{"compound": "amorphous Si₀.₇₆Ti₀.₂₄O₁.₂₆N₀.₄₉", "method": "ML-r2SCAN+rVV10", "remark": "a learned potential made the glass", "density [g/cm³]": 2.82}
{"compound": "Ca3As2Se6", "space_group": "I-43m", "system": "(100) surface", "method": "ML-r2SCAN+rVV10", "surface energy [J/m²]": 0.47}